Output of a DFT surrogate for materials that may not exist

ML-HSE06 with spin–orbit coupling run on interface of AlAs₀.₆₈₇₅P₀.₃₁₂₅ with ZnSe₀.₆₂₅Te₀.₃₇₅, pseudomorphic on InP(001) (remark: this method failed a lab check) finished: CBO (ZnSe₀.₆₂₅Te₀.₃₇₅ − AlAs₀.₆₈₇₅P₀.₃₁₂₅) = 0.22 eV
ML-HSE06 with spin–orbit coupling run on interface of In₀.₂₅Al₀.₆₂₅Ga₀.₁₂₅Sb with In₀.₅₆₂₅Al₀.₄₃₇₅As, pseudomorphic on AlP₀.₁₈₇₅Sb₀.₈₁₂₅(110) (remark: this method failed a lab check) finished: CBO (In₀.₅₆₂₅Al₀.₄₃₇₅As − In₀.₂₅Al₀.₆₂₅Ga₀.₁₂₅Sb) = -0.71 eV
ML-HSE06 with spin–orbit coupling run on interface of Al₀.₃₁₂₅Ga₀.₆₈₇₅N with Mg₀.₀₆₂₅Zn₀.₉₃₇₅O, pseudomorphic on GaN(0001) (remark: this method failed a lab check) finished: CBO (Mg₀.₀₆₂₅Zn₀.₉₃₇₅O − Al₀.₃₁₂₅Ga₀.₆₈₇₅N) = -0.66 eV
ML-HSE06 with spin–orbit coupling run on interface of In₀.₂₅Al₀.₁₂₅Ga₀.₆₂₅As with In₀.₂₅Al₀.₇₅As₀.₈₁₂₅P₀.₁₈₇₅, pseudomorphic on Al₀.₂₅Ga₀.₇₅As(001) (remark: this method failed a lab check) finished: CBO (In₀.₂₅Al₀.₇₅As₀.₈₁₂₅P₀.₁₈₇₅ − In₀.₂₅Al₀.₁₂₅Ga₀.₆₂₅As) = 0.27 eV
ML-HSE06 with spin–orbit coupling run on In0.5625Al0.4375As/In0.125Al0.875As0.3125Sb0.6875 on InP(001) (remark: this method failed a lab check) finished: CBO (In₀.₁₂₅Al₀.₈₇₅As₀.₃₁₂₅Sb₀.₆₈₇₅ − In₀.₅₆₂₅Al₀.₄₃₇₅As) = 0.49 eV
ML-HSE06 with spin–orbit coupling run on interface of ZnSe₀.₈₁₂₅Te₀.₁₈₇₅ with GaAs, pseudomorphic on GaAs(001) (remark: this method failed a lab check) finished: CBO (GaAs − ZnSe₀.₈₁₂₅Te₀.₁₈₇₅) = -0.15 eV
ML-HSE06 with spin–orbit coupling run on interface of In₀.₆₈₇₅Al₀.₃₁₂₅P with In₀.₃₁₂₅Al₀.₆₈₇₅As₀.₈₁₂₅Sb₀.₁₈₇₅, pseudomorphic on InP(001) (remark: this method failed a lab check) finished: CBO (In₀.₃₁₂₅Al₀.₆₈₇₅As₀.₈₁₂₅Sb₀.₁₈₇₅ − In₀.₆₈₇₅Al₀.₃₁₂₅P) = 0.09 eV
ML-HSE06 with spin–orbit coupling run on In0.5625Al0.4375As/In0.1875Al0.8125As0.375Sb0.625 on GaSb(001) (remark: this method failed a lab check) finished: CBO (In₀.₁₈₇₅Al₀.₈₁₂₅As₀.₃₇₅Sb₀.₆₂₅ − In₀.₅₆₂₅Al₀.₄₃₇₅As) = 0.74 eV
ML-HSE06 with spin–orbit coupling run on interface of GaAs₀.₂₅Sb₀.₇₅ with In₀.₂₅Al₀.₇₅P, pseudomorphic on GaAs(001) (remark: this method failed a lab check) finished: CBO (In₀.₂₅Al₀.₇₅P − GaAs₀.₂₅Sb₀.₇₅) = -0.25 eV
ML-HSE06 with spin–orbit coupling run on interface of In₀.₈₇₅Ga₀.₁₂₅As₀.₅Sb₀.₅ with In₀.₇₅Ga₀.₂₅As₀.₀₆₂₅P₀.₉₃₇₅, pseudomorphic on In₀.₁₂₅Al₀.₈₇₅Sb(001) (remark: this method failed a lab check) finished: CBO (In₀.₇₅Ga₀.₂₅As₀.₀₆₂₅P₀.₉₃₇₅ − In₀.₈₇₅Ga₀.₁₂₅As₀.₅Sb₀.₅) = 0.09 eV
ML-HSE06 with spin–orbit coupling run on interface of Al₀.₁₂₅Ga₀.₈₇₅As with Si₀.₂₁₈₇₅Ge₀.₇₈₁₂₅, pseudomorphic on Ge(110) (remark: this method failed a lab check) finished: CBO (Si₀.₂₁₈₇₅Ge₀.₇₈₁₂₅ − Al₀.₁₂₅Ga₀.₈₇₅As) = -0.09 eV
ML-HSE06 with spin–orbit coupling run on Hg0.3125Mg0.6875S0.625Te0.375/InAs0.8125Sb0.1875 on InAs(001) (remark: this method failed a lab check) finished: CBO (InAs₀.₈₁₂₅Sb₀.₁₈₇₅ − Hg₀.₃₁₂₅Mg₀.₆₈₇₅S₀.₆₂₅Te₀.₃₇₅) = -0.66 eV